Estimates, from a fitted model

Columns: ML-estimated cell parameter c [ångströms]; ML-estimated Vickers hardness [GPa]
Zn3Os2 (I4/mmm) = 14.29 4.73
CoZnSn (P63/mmc) = 6.07 4.39
Sr4Mn2As5 (P-3m1) = 9.20 3.42
MgCdSi2As4 (I-4) = 10.73 6.6
ZrGe (P63/mmc) = 8.91 7.6
DyGa5Fe (P4/mmm) = 7.24 3.60
Gd4OF6 (P63mc) = 8.89 5.8
CeCuAg (P-62m) = 4.263 2.34